# Surrogate-model predictions for materials that may not exist

With ML-r2SCAN, we obtain for NH4CuF3 (Pna2_1, orthorhombic) a mh of 5.1 m_0.

With ML-r2SCAN, we obtain for a neutral O vacancy in Ba3Sc(BO3)3 (R-3) (O-rich) a formation energy E_f of 6.46 eV.

Calculations on BiCaTaF2 (I4mm, tetragonal) with ML-r2SCAN yield a predicted bandgap energy of 0.00 eV.

With ML-HSE06 with spin–orbit coupling, we obtain for the junction between In0.625Ga0.375As and In0.625Ga0.375P grown on GaAs0.8125Sb0.1875(001) (remark: this method failed a lab check) a ΔEv (first layer relative to the second layer) of 0.58 eV.

With ML-r2SCAN, we obtain for the (121) surface of Si3N4 (P2/c) an ionization potential (IP) of 5.93 eV.

With ML-r²SCAN+rVV10, we obtain for a (24-61)-oriented K3Bi3NpS8 surface (R-3m, rhombohedral) a surface energy of 0.44 J/m2.

Calculations on the (001) surface of NpWO6 (P21) with ML-r²SCAN+U yield an ionization potential (IP) of 8.10 eV.

Calculations on 1L-WSi2N4 in contact with IrO2 (110) with ML-r²SCAN+rVV10 yield an unrelaxed interfacial cleavage energy of 0.55 J/m2.

With ML-r2SCAN, we obtain for a dilute Ta solute in Sn (I41/amd) a ΔH_sol (elemental solute reference) of 2.21 eV.

With ML-r2SCAN, we obtain for CuZn (I4_1/amd, tetragonal) a ħω_p of 9.11 eV.

Calculations on SrRhCuSc2 (I-4m2, tetragonal) with ML-r2SCAN yield a ΔHf of -0.36 eV per atom.

Calculations on Mo3N20 (I41/amd) with ML-r²SCAN+rVV10 yield an elastic shear modulus of 14.1 GPa.

With ML-r²SCAN+rVV10, we obtain for Mn6TlVS14 (C2, monoclinic) a ΔHf of -0.78 eV per atom.

Calculations on CdZnFe(AsO4)2(O2) (P-1, triclinic) with ML-r²SCAN+U yield an elastic shear modulus of 32.7 GPa.

With ML-r2SCAN, we obtain for amorphous (Ta2O5)0.336(MgO)0.63(Al2O3)0.034 (remark: a learned potential made the glass) an ε(0) of 14.9.

Calculations on Al0.0625Ga0.9375P0.625Sb0.375/Zn0.1875Cd0.3125Mg0.5S on Al0.75Ga0.25P(001) with ML-HSE06 with spin–orbit coupling (remark: this method failed a lab check) yield a ΔEc (second layer relative to the first layer) of -0.09 eV.